These calculated values have been blurred a little, so none is exact

approximate HSE06 gives Y on the Zr site beside F in place of one O atom in monoclinic ZrO2 a transition level above valence band (0/-1) of 5.19 eV.
approximate HSE06 predicts that Y in place of one Hf atom paired with a H interstitial in polar orthorhombic HfO2 has a transition level above valence band (0/-2) of 4.22 eV.
approximate HSE06 gives C substituting for O in α-Al2O3 a ε(+3/+2) above the valence band maximum of 2.11 eV.
approximate HSE06 predicts that Al in place of one Si atom next to a Ga_Si substitution in diamond cubic Si has a (0/-1) level measured from the valence band maximum of 0.26 eV.
approximate HSE06 predicts that the Sr-on-Hf substitution paired with an interstitial H atom at nearest-neighbour distance in HfZrO4 (space group Pc) (an ordered alloy) (remark: the host may rearrange around Sr_Hf–H_i(+1)) has a E(+1/-1) − E_VBM of 0.95 eV.
approximate HSE06 predicts that interstitial H paired with a vacancy on the B sublattice at nearest-neighbour distance in cubic BN has a E(0/-1) − E_VBM of 2.41 eV.
approximate HSE06 predicts that Fe on Ga's site next to S on O's site in beta-Ga2O3 (remark: Fe_Ga–S_O(+5) may not be converged; Fe_Ga–S_O(+4) may not be converged; the host may rearrange around Fe_Ga–S_O(+5)) has a +5/+4 ionization level above the VBM of 0.61 eV.
approximate HSE06 predicts that S on As's site next to a vacancy of Ga in ZB GaAs has a transition level above valence band (0/-1) of 0.14 eV.
approximate HSE06 predicts that the nearest-neighbour pair of the O interstitial and a single Al atom replacing Ga in InGaZnO4 (space group P2/m) (an ordered alloy) has a ε(+1/0) − E_V of 0.66 eV.
approximate HSE06 gives a nearest-neighbor pair of a H atom at an interstitial site and a Zr_Al substitution in wurtzite AlN (space group P63mc) (remark: at or just beyond a band edge in HSE06) a thermodynamic -1/-2 level above the valence band of 6.39 eV.
approximate HSE06 gives Li on Ga's site next to interstitial F in hexagonal GaN (remark: Li_Ga–F_i(+1) can rearrange into a lower defect; Li_Ga–F_i(0) can rearrange into a lower defect; Li_Ga–F_i can rearrange into a lower defect) a transition level above valence band (+1/0) of 0.22 eV.